Estimates for ideal, clean interfaces

Ga(010) on VN(001) (rock salt structure) | surrogate r²SCAN+rVV10 (remark: this method has passed no lab check, and failed one on pairs that react) | interfacial cleavage energy: 1.3 J m⁻²
RuAl(110)/B-terminated CuAl2-structured Mo$_2$B(001) interface | surrogate r²SCAN+rVV10 (remark: this method has passed no lab check, and failed one on pairs that react) | interfacial cleavage energy: 4.5 J m⁻²
Pm-3m Cu3Au(110) on I-42d AgInTe2(110) | surrogate r²SCAN+rVV10 (remark: this method failed a lab check: work of separation) | work of separation (WoS): 1.5 J m⁻²
Fm-3m Ag(100) on I4/mmm XeF2(101) | surrogate r²SCAN+rVV10 (remark: this method failed a lab check: work of separation) | work of separation (WoS): 1.9 J m⁻²